Estimated by a model fitted to DFT

With ML-r²SCAN+rVV10, we obtain for orthorhombic perovskite BaTiO3 (100) with a Hf (0001) overlayer (remark: this method failed a lab check: work of separation) a work of separation of 3.06 J m⁻².

Calculations on TbMg (110) with a MoSi2 (110) overlayer with ML-r²SCAN+rVV10 yield a work of separation of 2.78 J m⁻².

With ML-r²SCAN+rVV10, we obtain for Ba2OTe (001) with an InSe (0001) (P-6m2) overlayer a work of separation of 0.31 J m⁻².

With ML-r²SCAN+rVV10, we obtain for R-3m RbHoS2(11-20) on Pnma PbCl2(001) a work of separation of 0.5 J m⁻².

With ML-r²SCAN+rVV10, we obtain for IrSi (101) with a CoSi2 (111) overlayer a work of separation of 3.18 J m⁻².

Calculations on LiRhO2 (10-14) with a CuAl (11-2) overlayer with ML-r²SCAN+rVV10 (remark: this method failed a lab check: work of separation) yield a work of separation of 2.51 J m⁻².

Calculations on rhombohedral MoS2 (0001) with a LaMg3 (111) overlayer with ML-r²SCAN+rVV10 (remark: this method failed a lab check: work of separation) yield a work of separation of 1.14 J m⁻².

Calculations on P-3m1 Pr2O2S(0001) on Pnma ScAlO3(001) with ML-r²SCAN+rVV10 yield a work of separation of 1.38 J m⁻².

With ML-r²SCAN+rVV10, we obtain for SrMoO3 (110) covered by Ca (111) (remark: this method has passed no lab check, and failed one on pairs that react) a work of separation of 1.86 J m⁻².

With ML-r²SCAN+rVV10, we obtain for MoP (10-11) with a Cu2GeTe3 (101) overlayer a work of separation of 1.97 J m⁻².

Calculations on Bi2Se3 (0001) with a V3B4 (112) overlayer with ML-r²SCAN+rVV10 (remark: this method failed a lab check: work of separation) yield a work of separation of 1.13 J m⁻².

Calculations on Fm-3m Al(110) on Pm-3m TmTl(110) with ML-r²SCAN+rVV10 yield a work of separation of 1.84 J m⁻².